# Neural-network predictions

ML-r²SCAN, quasi-harmonic to first order run on ordered Hf₀.₅Zr₀.₅MnO₄ (Pmmm) finished: mean linear thermal expansion at 300 K by r2SCAN = 5.6 10⁻⁶/K
ML-DFT-r2SCAN run on a-Si₂₀.₄La₁₃.₇Sc₅.₁O₄₄.₄N₁₆.₄ (remark: a learned potential made the glass) finished: estimated gap with tail states = 3.30 eV
ML-r²SCAN+rVV10 with HSE06 band edges run on monolayer GeS on Nb(110) (remark: this method failed a lab check) finished: electron barrier = 1.14 eV
ML-DFT-r2SCAN run on Au₂MgZn₄ (P4₂/mnm) finished: formation energy = -0.23 eV per atom
ML-DFT-r2SCAN run on Pd₇Sc₃ (C2/m) finished: formation energy = -0.89 eV per atom
ML-DD-RSH-CAM run on Ca₃CdSe₁₀Zn₆ (P1̄), missing Se atom (remark: further charges may be stable) finished: transition level above valence band (0/-1) = 2.88 eV
ML-DFT-r2SCAN run on C₂Re₃Ti (P6̄m2) finished: resistivity at 300 K = 28.3 μΩ cm
ML-DFT-r2SCAN run on ordered KGa₀.₅Al₀.₅Sn₂ (Cc) finished: formation energy = -0.23 eV per atom
ML-r²SCAN+rVV10 with HSE06 band edges run on ordered Mg₀.₅Zn₀.₅S (P3m1), Li dopant on a Mg site (remark: further charges may be stable) finished: transition level above valence band (0/-1) = 0.77 eV
ML-DFT-r2SCAN run on Hf₃N₄Nb₂ (C2/m) finished: shear modulus = 143 GPa
ML-r²SCAN+rVV10 with HSE06 band edges run on film of orthorhombic MgTe₂O₅(001) on cubic GaAs(100), fit 2 finished: valence offset (film less substrate) = -1.58 eV
ML-r²SCAN+rVV10 with HSE06 band edges run on WMoS4 (P-3m1), N on S's site (remark: further charges may be stable) finished: transition level above valence band (0/-1) = 0.17 eV
ML-r²SCANh run on AgBi₂CsO₄ (P4₃2₁2) finished: static dielectric constant = 11.6
ML-HSE06+SOC run on Ge/Si₀.₅₉₃₇₅Ge₀.₂₈₁₂₅Sn₀.₁₂₅, coherently strained to (001)-oriented Si₀.₀₉₃₇₅Ge₀.₉₀₆₂₅ (remark: this method failed a lab check) finished: hole barrier from the first layer into the second = 0.32 eV
ML-BEEF-vdW, on RPBE's structures run on Bi₂Cu₂Ge₂I₁₀Te (P1̄), (101̄) slab finished: adsorption energy of H by BEEF-vdW = 0.76 eV
an ML model of a dielectric-dependent hybrid+SOC run on Ba₀.₅Ca₀.₅HfO₃/LaYO₃, coherently strained to (001)-oriented SrHfO₃ (remark: this method failed a lab check) finished: electron barrier from the first layer into the second = 1.33 eV
ML-r²SCAN+rVV10 run on a-Si₃₁.₉Ca₉.₅O₂₉.₃N₂₉.₃ (remark: a learned potential made the glass) finished: density = 2.82 g/cm³
ML-DFT-r2SCAN run on O in W at 750 K finished: free energy of segregation to grain boundaries = -3.14 eV
ML-r²SCAN+rVV10 run on InGeTe bilayer (remark: this method failed a lab check) finished: work of separation = 0.253 J/m²
ML-r²SCAN+rVV10 run on P-3m1 PtSe2(0001) on Fm-3m Li2S(110) (remark: this method failed a lab check) finished: work of separation = 0.28 J/m²
ML-r²SCAN on a learned potential's paths run on Co₆Mn₇ (R3̄m), Co vacancy migration, path: the easiest finished: migration barrier = 1.23 eV
ML-r²SCAN+rVV10 with HSE06 band edges run on Sn(100) on a rock salt-type LiF(110) substrate finished: electron barrier = 6.11 eV
ML-DFT-r2SCAN run on La6Co13Bi (I4/mcm) finished: bulk modulus = 79 GPa
ML-DFT-r2SCAN run on crystalline IrW/HfO₂ (remark: a learned potential made the glass; this method failed a lab check) finished: effective work function = 4.45 eV
ML-DFT-r2SCAN run on RbKUO4 (I4mm) finished: mean electron effective mass = 21.5 electron masses
ML-r²SCAN+rVV10 run on amorphous aluminum-zirconium-silicon-hydrogen (41 at.% Al, 19 at.% Zr, 15 at.% Si and 25 at.% H, 2.024 g/cm3) (remark: a learned potential made the glass) finished: formation energy = -0.20 eV/atom
ML-DFT-r2SCAN run on NaNO3 (P21), (001) surface finished: surface energy = 0.17 J/m²
ML-DFT-r2SCAN run on PdTe₆V₂ (C2/m), (101) slab finished: work function = 4.99 eV
ML-DFT-r2SCAN run on Rb2Si (C2/c), (100) surface finished: work function = 1.80 eV
ML-r²SCAN and HSE06 run on As₂Fr₃O₈Y (P3̄m1) finished: static dielectric constant = 11.5
ML-DFT-r2SCAN run on Ga₅PtSc (P4/mmm) finished: estimated band gap = 0.00 eV
ML-DFT-r2SCAN run on CuO₆Se₂Sr (C2/c), (100) slab, from the bulk band edges finished: ionization potential = 6.11 eV